Rough figures, taken from calculations and perturbed at random.

The table lists the approximate HSE binding energy (positive if they attract) (F_N(0) + F_N(+2) → F_N–F_N(+2)) for F on N's site next to F on N's site in wurtzite GaN (P63mc) as 1.1 eV.
Using approximate HSE, we find that the binding energy (positive if they attract) (In_Ga(0) + Li_Ga(0) → In_Ga–Li_Ga(0)) for a nearest-neighbor In_Ga–Li_Ga pair in beta-gallia is 0.10 eV.
Modelling a nearest-neighbor N_O–S_O pair in ZnO (zinc(II) oxide) (remark: N_O–S_O can rearrange into a lower defect) with approximate PBE0, one finds that the binding energy (positive if they attract) (N_O(0) + S_O(0) → N_O–S_O(0)) is about 0.02 eV.
Method: approximate HSE; property: binding energy (positive if they attract) (Mg_Zr(0) + N_O(+3) → Mg_Zr–N_O(+3)); structure: a nearest-neighbor Mg_Zr–N_O pair in monoclinic zirconium oxide (P21/c) (remark: the host may rearrange around N_O(+3)); value: 3.28 eV.
Estimated binding energy (positive if they attract) (Sn_Ga(+1) + v_In(0) → Sn_Ga–v_In(+1)) for a nearest-neighbor Sn_Ga–v_In pair in InGaZnO4 (indium gallium zinc oxide) (P2/m, compositionally ordered alloy) (remark: the host may rearrange around Sn_Ga–v_In(+1); Sn_Ga–v_In can rearrange into a lower defect; the host may rearrange around v_In(0)) (approximate r²SCAN): 0.2 eV.
The binding energy (positive if they attract) (N_O(0) + Y_Zr(-1) → N_O–Y_Zr(-1)) obtained with approximate PBE0 for a nearest-neighbor N_O–Y_Zr pair in ZrSiO4 (zirconium orthosilicate) (I41/amd) is -0.66 eV.
Approximate r²SCAN predicts the binding energy (positive if they attract) (Zr_Si(0) + v_Si(-1) → Zr_Si–v_Si(-1)) for a nearest-neighbor Zr_Si–v_Si pair in alpha-quartz silicon dioxide (remark: Zr_Si–v_Si can rearrange into a lower defect) to be about 4.48 eV.
Using approximate HSE, we find that the binding energy (positive if they attract) (Fermi level at mid-gap) for a nearest-neighbor Hf_La–v_O pair in hexagonal lanthanum(III) oxide (P-3m1) is about 0.75 eV.
